Estimates for ideal, clean interfaces

Task: estimate the surrogate r2SCAN+rVV10 result for a film of Ti<sub>5</sub>Si<sub>3</sub>(10-10) on Sr<sub>2</sub>GeSe<sub>4</sub>(010) (remark: this method failed a lab check: work of separation).
Answer: W<sub>sep</sub> 2.29 J m-2

Task: estimate the surrogate r2SCAN+rVV10 result for a film of Pb(100) on MoGe<sub>2</sub>(101).
Answer: W<sub>sep</sub> 1.85 J m-2

Task: estimate the surrogate r2SCAN+rVV10 result for Pmmn CrSBr(001) on Pnma LaYO3(001).
Answer: W<sub>sep</sub> 0.34 J m-2

Q: What does surrogate r2SCAN+rVV10 give for a film of YCu<sub>5</sub>(10-10) on Au(111)?
A: The W<sub>sep</sub> is 3.11 J m-2.

Task: estimate the surrogate r2SCAN+rVV10 result for a film of SrCaSi(100) on BaZrO<sub>3</sub>(100).
Answer: W<sub>sep</sub> 1.6 J m-2

Task: estimate the surrogate r2SCAN+rVV10 result for a film of ZrSi<sub>2</sub>(010) on NbTe<sub>2</sub>(10-1).
Answer: W<sub>sep</sub> 1.51 J m-2

Task: estimate the surrogate r2SCAN+rVV10 result for a film of SnF<sub>4</sub>(001) on ilmenite-type CaSnO<sub>3</sub>(01-12).
Answer: W<sub>sep</sub> 0.56 J m-2

Q: What does surrogate r2SCAN+rVV10 give for Cmcm NiB(010) on P63/mmc Ti(10-10)?
A: The W<sub>sep</sub> is 4.2 J m-2.

Q: What does surrogate r2SCAN+rVV10 give for a film of PdTe(10-10) on Sb<sub>2</sub>Te(0001)?
A: The W<sub>sep</sub> is 0.39 J m-2.

Task: estimate the surrogate r2SCAN+rVV10 result for a film of CsCl(110) on MgSiAs<sub>2</sub>(001).
Answer: W<sub>sep</sub> 0.41 J m-2

Q: What does surrogate r2SCAN+rVV10 give for the Rh(111)–β-silicon nitride-structured Si<sub>3</sub>N<sub>4</sub>(0001) interface (remark: this method failed its lab check)?
A: The W<sub>sep</sub> is 2.71 J m-2.

Task: estimate the surrogate r2SCAN+rVV10 result for a film of ThN(100) on LaPd<sub>3</sub>(100).
Answer: W<sub>sep</sub> 3.01 J m-2